Surrogate-model predictions

Al(001) bonded to rutile-type GeO2(110)
functional: ML-estimated r²SCAN+rVV10
remark: this method failed a lab check: a work of adhesion's change between two substrates
W_sep: 1.44 J/m2

HfIr3(100) deposited on BiInO3(100)
functional: ML-estimated r²SCAN+rVV10
remark: this method failed a lab check: work of separation
W_sep: 2.68 J/m2

PbF2(111) deposited on CaSe(100)
functional: ML-estimated r²SCAN+rVV10
W_sep: 0.68 J/m2

ErMg(100) deposited on Ca3Ti2O7(100)
functional: ML-estimated r²SCAN+rVV10
remark: this method failed a lab check: work of separation
W_sep: 2.11 J/m2

Mo2C(010) deposited on GdAlO3(110)
functional: ML-estimated r²SCAN+rVV10
remark: this method failed a lab check: work of separation
W_sep: 2.32 J/m2

SrS(100) deposited on Ga4GeO8(20-1)
functional: ML-estimated r²SCAN+rVV10
W_sep: 0.53 J/m2

TiSi(001) deposited on YOF(0001)
functional: ML-estimated r²SCAN+rVV10
remark: this method failed a lab check: work of separation
W_sep: 0.93 J/m2

Mo(100) deposited on ScNi2(100)
functional: ML-estimated r²SCAN+rVV10
W_sep: 4.32 J/m2

Ir3Si(001) deposited on rhombohedral LaAlO3(01-12)
functional: ML-estimated r²SCAN+rVV10
remark: this method failed a lab check: work of separation
W_sep: 1.77 J/m2

BaSnF6(11-20) deposited on Cd2GeAs4(100)
functional: ML-estimated r²SCAN+rVV10
W_sep: 0.34 J/m2

Os(0001) bonded to NiSi2(111)
functional: ML-estimated r²SCAN+rVV10
remark: this method has passed no lab check, and failed one on pairs that react
W_sep: 4.16 J/m2

Y4C5(110) deposited on NbPd3(001)
functional: ML-estimated r²SCAN+rVV10
W_sep: 3.04 J/m2